Predictions of a model fitted to DFT for real and hypothetical materials (not calculations)

1. bilayer FePSe4: ML-r²SCAN+rVV10 (remark: this method failed a lab check) interlayer separation energy 0.256 J m-2